Estimates from a network trained on simulations for materials that may not exist.

| compound | space group | case | functional | CO adsorption energy (HSE06+D4) [eV] |
|---|---|---|---|---|
| SrAgBi2 | P4/nmm | (101) surface | an ML model of the study of adsorption in HSE06+D4 (starting from r2SCAN's structures) | -0.52 |